Estimated by a model fitted to DFT

ML-predicted HSE06 gives mobile interstitial Hf [+1] in β-Si3N4 a migration energy of 1.05 eV.

ML-predicted HSE06 predicts that the nearest-neighbour configuration of the Re_C substitutional defect and Al at a site normally held by Si in 4H-SiC in P63mc (remark: shallow levels aren't counted) has a thermodynamic charge transition level (0/-1) from the valence band of 3.01 eV.

ML-estimated HSE06 predicts that a complex of niobium replacing a zirconium atom and a Sb_Zr substitution in monoclinic ZrO2 in P21/c (remark: shallow levels aren't counted) has a depth of the 0/-1 level below the CBM of 1.22 eV.

ML-estimated HSE06 predicts that the Fe_Ga-Mn_Ga pair in zinc-blende GaAs in F-43m has a neutral-state association energy of 0.16 eV.

ML-estimated HSE06 predicts that the nearest-neighbour pair of an interstitial Na atom and one Na atom in an interstitial position in diamond cubic Si (remark: shallow levels aren't counted) has a transition level below conduction band (+2/0) of 0.16 eV.

surrogate HSE06 predicts that Fe on Hf's site next to Re on Hf's site in HfO2 in Pca21 (remark: shallow levels aren't counted) has a ε(+4/+3) − E_V of 0.28 eV.

surrogate HSE06 predicts that substitutional P on the O site and the Mn_Y substitutional defect side by side in cubic Y2O3 in Ia-3 (remark: shallow levels aren't counted) has a transition level above valence band (+1/0) of 2.87 eV.

ML-HSE06 gives an As atom occupying an In site paired with a missing In atom in bixbyite In2O3 a pair binding energy (As_In(+2) + v_In(+1) → As_In–v_In(+3)) of 0.51 eV.

ML-HSE06 predicts that Be on Cu's site next to C on Cu's site in Cu2O in Pn-3m has a binding energy (positive if they attract) (between neutral defects) of 1.18 eV.

surrogate HSE06 gives a complex of Sb replacing a Mg atom and a Se atom occupying an O site in MgO in Fm-3m (remark: shallow levels aren't counted) a transition level above valence band (+3/+2) of 2.88 eV.

ML-HSE06 predicts that In on Sn's site next to Na on Sn's site in litharge-type SnO has a binding energy (attraction positive) for In_Sn(-1) + Na_Sn(-1) + h⁺ → In_Sn–Na_Sn(-1) of 0.03 eV.

ML-estimated HSE06 predicts that F at an interstitial site in the first coordination shell of an extra Mn atom between lattice sites in diamond-cubic Ge has a binding energy of the complex formed via F_i(-1) + Mn_i(+2) → F_i–Mn_i(+1) of 0.94 eV.

surrogate HSE06 predicts that Si occupying one Se site adjacent to one Sn atom in place of a host W atom in 2H-WSe2 in P63/mmc (remark: shallow levels aren't counted) has a charge transition level (-1/-2) below the conduction band minimum of 0.64 eV.

surrogate HSE06 gives In on Sn's site next to P on O's site in rutile SnO2 in P42/mnm (remark: shallow levels aren't counted) a transition level above valence band (+5/+4) of 0.35 eV.

surrogate HSE06 predicts that a Na_i interstitial beside an extra, interstitial C atom in alpha-quartz SiO2 in P3221 (remark: shallow levels aren't counted) has a transition level above valence band (+3/+2) of 1.12 eV.

ML-estimated HSE06 gives Cd on In's site next to Zr on Ga's site in crystalline InGaZnO4, with Ga and Zn ordered in rows a binding energy when E_F lies at mid-gap of 0.43 eV.

surrogate HSE06 predicts that substitutional O on the N site paired with a single Ga interstitial at nearest-neighbour distance in wurtzite GaN (remark: shallow levels aren't counted) has a (+2/+1) level measured from the valence band maximum of 2.5 eV.

estimated HSE06 gives the C_B-Ti_B complex in BN in F-43m (remark: shallow levels aren't counted) a position of the +2/+1 level above the VBM of 2.86 eV.

estimated HSE06 gives Cu interstitial with charge -1 in SiGe (ordered zinc-blende) a migration barrier of 0.87 eV.

ML-estimated HSE06 predicts that the In_Ca-Zn_Ca pair in alpha-CaF2 has a complex binding energy, In_Ca(+1) + Zn_Ca(+1) → In_Ca–Zn_Ca(+2) of -0.12 eV.

ML-predicted HSE06 predicts that Lu at a site normally held by La with the Si-on-La substitution as its nearest neighbour in rhombohedral perovskite LaAlO3 (remark: shallow levels aren't counted) has a ε(+3/+2) − E_V of 0.04 eV.

ML-HSE06 gives migration of interstitial Pd in Y3Al5O12 in Ia-3d (garnet, charge +1) a hopping barrier for long-range diffusion of 0.5 eV.

estimated HSE06 gives the Si_Sb-Zr_Ga complex in zinc-blende GaSb a binding energy at E_F = the conduction band's bottom of 0.36 eV.

surrogate HSE06 gives Sr on Al's site next to a vacancy of Al in θ-Al2O3 in C2/m (remark: shallow levels aren't counted) a depth of the -2/-3 level below the CBM of 3.94 eV.